Neural-network predictions for possibly hypothetical materials

ML-r2SCAN+rVV10 with HSE06 band edges gives Va<sub>S</sub> in CdMgSeS in Pna2<sub>1</sub> (remark: further charges may be stable) a transition level above valence band (+1/0) of 1.40 eV.

ML-r2SCAN+rVV10 with HSE06 band edges predicts that Se<sub>i</sub> in ordered Mg<sub>0.2</sub>Cd<sub>0.8</sub>Se in I-4m2 (remark: further charges may be stable) has a transition level above valence band (+1/0) of 0.40 eV.

ML-DD-RSH-CAM predicts that F<sub>O</sub> in In<sub>3</sub>ScO<sub>6</sub> in Ia-3 (remark: further charges may be stable) has a transition level above valence band (+1/0) of 4.50 eV.

ML-r2SCAN with HSE06 band edges predicts that Zr<sub>Sc</sub> in ScLiNa<sub>2</sub>H<sub>6</sub> in R-3m (remark: further charges may be stable) has a transition level above valence band (+1/0) of 3.14 eV.

ML-r2SCAN+rVV10 with HSE06 band edges predicts that S<sub>i</sub> in Ge<sub>2</sub>As<sub>2</sub>S<sub>7</sub> in Pna2<sub>1</sub> (remark: further charges may be stable) has a transition level above valence band (+1/0) of 0.54 eV.

ML-r2SCAN with HSE06 band edges gives Va<sub>O</sub> in MoSnBaO<sub>6</sub> in P312 (remark: further charges may be stable) a transition level above valence band (+1/0) of 3.02 eV.

ML-r2SCAN+rVV10 with HSE06 band edges gives In on Cd's site in Y2Cd2Ag2Te5O in P1 (remark: further charges may be stable) a transition level above valence band (+1/0) of 1.12 eV.

ML-HSE06 predicts that Hf on Sc's site in Sc2NbTl2F13 in C2/m (remark: further charges may be stable) has a transition level above valence band (+1/0) of 3.73 eV.

ML-HSE06 predicts that Va<sub>Se</sub> in Sc<sub>2</sub>Se<sub>3</sub> in Fddd (remark: further charges may be stable) has a transition level above valence band (+1/0) of 1.45 eV.

ML-r2SCAN+rVV10 with HSE06 band edges gives Br on Te's site in Mg3TeSe2 in Cc (remark: further charges may be stable) a transition level above valence band (+1/0) of 3.22 eV.

ML-HSE06 gives N<sub>O</sub> in Al<sub>4</sub>CO<sub>4</sub> in Cmc2<sub>1</sub> (remark: further charges may be stable) a transition level above valence band (+1/0) of 0.49 eV.

ML-r2SCAN+rVV10 with HSE06 band edges predicts that Va<sub>As</sub> in Al<sub>8</sub>Ca<sub>3</sub>SrBa<sub>8</sub>As<sub>16</sub> in C2/m (remark: further charges may be stable) has a transition level above valence band (+1/0) of 1.13 eV.

ML-r2SCAN with HSE06 band edges gives F<sub>O</sub> in Li<sub>4</sub>GeO<sub>4</sub> in Cmcm (remark: further charges may be stable) a transition level above valence band (+1/0) of 4.31 eV.

ML-HSE06 gives P on Si's site in Ag2HgSiS4 in C2/c (remark: further charges may be stable) a transition level above valence band (+1/0) of 1.71 eV.

ML-HSE06 gives Va<sub>Sb</sub> in ZnBa<sub>2</sub>Sb<sub>2</sub> in Ibam (remark: further charges may be stable) a transition level above valence band (+1/0) of 0.74 eV.

ML-DD-RSH-CAM predicts that H<sub>i</sub> in fischesserite (AuAg<sub>3</sub>Se<sub>2</sub>) (remark: further charges may be stable) has a transition level above valence band (+1/0) of 0.92 eV.